Machine-learning estimates, not calculations

ML-predicted HSE06 run on 4H-SiC, F at a site normally held by Si paired with interstitial N at nearest-neighbour distance (remark: shallow levels aren't counted) finished: transition level above valence band (+1/0) = 1.48 eV
surrogate HSE06 run on monoclinic HfO2 (space group P21/c), Li on the Hf site paired with a Sn_Hf substitution (remark: shallow levels aren't counted) finished: (-3/-5) level measured from the valence band maximum = 5.04 eV
estimated HSE06 run on fluorite CeO2, substitutional Sn on the Ce site as a nearest neighbour of a single Co interstitial (remark: shallow levels aren't counted) finished: transition level above valence band (0/-1) = 3.19 eV
estimated HSE06 run on theta-Al2O3, interstitial Co beside a C_i interstitial (remark: shallow levels aren't counted) finished: transition level above valence band (+5/+4) = 0.04 eV
estimated HSE06 run on rhombohedral LaAlO3, 1NN complex of the V_La defect with a single As atom replacing La (remark: shallow levels aren't counted) finished: position of the +2/+1 level above the VBM = 0.35 eV
ML-estimated HSE06 run on ZB InP, first-neighbour pair formed by La at a site normally held by In and interstitial Cl (remark: shallow levels aren't counted) finished: position of the +1/-1 level above the VBM = 0.85 eV
ML-predicted HSE06 run on hexagonal La2O3, complex of boron replacing a lanthanum atom and substitutional yttrium on the lanthanum sublattice (remark: shallow levels aren't counted) finished: ε(0/-2) above the valence band maximum = 4.67 eV
ML-estimated HSE06 run on bixbyite Y2O3, extra Be atom between lattice sites adjacent to substitutional Y on the O site (remark: shallow levels aren't counted) finished: E(+1/-1) − E_VBM = 4.65 eV
ML-HSE06 run on monoclinic ZrO2, As_Zr-F_i complex (remark: shallow levels aren't counted) finished: transition level above valence band (0/-2) = 3.35 eV
ML-estimated HSE06 run on bixbyite In2O3, Co at an interstitial site next to the In monovacancy (remark: shallow levels aren't counted) finished: +1/0 ionization level above the VBM = 1.56 eV
surrogate HSE06 run on wurtzite ZnO, As substituting for Zn next to a Zn vacancy (remark: shallow levels aren't counted) finished: transition level for +2/+1 relative to the VBM = 0.15 eV
ML-estimated HSE06 run on zinc-blende SiGe (space group F-43m), Lu_Si substitutional defect and B substituting for Si on neighbouring sites, an ordered alloy (remark: shallow levels aren't counted) finished: thermodynamic charge transition level (+1/0) from the valence band = 0.02 eV
ML-predicted HSE06 run on molybdenite (MoS2) (space group P63/mmc), Be on Mo's site next to W on Mo's site (remark: shallow levels aren't counted) finished: 0/-1 thermodynamic level (from VBM) = 0.25 eV
surrogate HSE06 run on crystalline InGaZnO4, with Ga and Zn ordered in rows, Li_Zn-Re_Zn pair (remark: shallow levels aren't counted) finished: +3/+2 level relative to the VBM = 1.34 eV
ML-predicted HSE06 run on C-type Sc2O3, single Ta atom replacing Sc immediately neighbouring a single Ge atom replacing Sc (remark: shallow levels aren't counted) finished: energy of the -1/-3 transition above the valence band top = 5.4 eV
ML-DFT-HSE06 run on beta-Si3N4 (space group P63/m), interstitial vanadium complexed with phosphorus replacing silicon (remark: shallow levels aren't counted) finished: transition level ε(+/0) measured from the VBM = 2.71 eV
estimated HSE06 run on diamond (C), single P atom replacing C and one Fe atom in an interstitial position on neighbouring sites (remark: shallow levels aren't counted) finished: 0/-1 ionization level above the VBM = 4.21 eV
estimated HSE06 run on wurtzite AlN (space group P63mc), P_Al-Zr_Al pair (remark: shallow levels aren't counted) finished: ε(0/-1) above the valence band maximum = 4.5 eV
ML-predicted HSE06 run on zinc-blende AlAs, C_As-Mg_Al pair (remark: shallow levels aren't counted) finished: -1/-2 level relative to the VBM = 0.2 eV
ML-predicted HSE06 run on HfZrO4 (space group Pc), nearest-neighbor pair of a W atom occupying a Hf site and a Li atom occupying a Hf site, an ordered alloy (remark: shallow levels aren't counted) finished: ε(-3/-4) referenced to the valence band edge = 5.14 eV
ML-predicted HSE06 run on wurtzite GaN, complex of a carbon atom occupying a nitrogen site and yttrium on the gallium site (remark: shallow levels aren't counted) finished: 0/-1 level relative to the VBM = 1.4 eV
ML-predicted HSE06 run on rutile SnO2, complex of Mg substituting for Sn and substitutional Ga on the Sn site at nearest-neighbour separation (remark: shallow levels aren't counted) finished: ε(-2/-3) − E_V = 2.02 eV
surrogate HSE06 run on β-Ga2O3, As on O's site next to interstitial O (remark: shallow levels aren't counted) finished: transition level above valence band (+1/-1) = 3.04 eV
ML-estimated HSE06 run on alpha-quartz SiO2, interstitial Na beside As substituting for Si (remark: shallow levels aren't counted) finished: transition level for +2/+1 relative to the VBM = 2.86 eV